Machine-learning estimates, not calculations

crystal	functional	remark	work of separation [J/m^2]
P6/mmm NdGa2(0001) on R32 Ni3Se2(10-11)	ML-estimated r2SCAN+rVV10	-	2.34
P213 RhSi(110) on Im-3m Cr(110)	ML-estimated r2SCAN+rVV10	-	3.75
P4/nmm indium bismuthide (001)/Fd-3m TiW (100) [bcc (100)] interface	ML-estimated r2SCAN+rVV10	-	2.5
Fm-3m palladium (100)/Pm-3m Pd3Sn (110) interface	ML-estimated r2SCAN+rVV10	-	3.37
Cmcm YGe3 (010)/P6_3/mmc niobium gallium carbide (0001) interface	ML-estimated r2SCAN+rVV10	-	4.63
Pm-3m HoHg(100) on P63mc GaN(10-10)	ML-estimated r2SCAN+rVV10	this method failed a lab check: work of separation	2.91
Pm-3m ZrRh3 (100)/P6_3/mmc nickel antimonide (10-11) interface	ML-estimated r2SCAN+rVV10	-	3.76
P6422 TaSi2(0001) on P-62m CaAgAs(10-10)	ML-estimated r2SCAN+rVV10	this method failed a lab check: work of separation	2.13
Cmce LaOS (110)/P-31m InSiTe3 (0001) interface	ML-estimated r2SCAN+rVV10	-	0.49
P6_3/mmc nickel antimonide (0001)/P-3m1 Ni2In3 (10-10) interface	ML-estimated r2SCAN+rVV10	-	2.88
P63/mmc Mg(0001) on Cmcm DyCl3(010)	ML-estimated r2SCAN+rVV10	this method failed a lab check: work of separation	0.5
P2_12_12 As2SO6 (001)/P2_12_12_1 barium germanate (001) interface	ML-estimated r2SCAN+rVV10	-	0.48
Fm-3m lanthanum monoselenide (100)/I-4m2 KGa3 (112) interface	ML-estimated r2SCAN+rVV10	this method failed a lab check: work of separation	1.14
P63/mmc NiSb(10-11) on P6/mmm YSi2(10-10)	ML-estimated r2SCAN+rVV10	-	2.63
I4/m Hf5Te4 (110)/Pnma Pd3B (001) interface	ML-estimated r2SCAN+rVV10	-	2
Pm-3m MgPd (100)/P6_222 niobium digermanide (0001) interface	ML-estimated r2SCAN+rVV10	-	3.03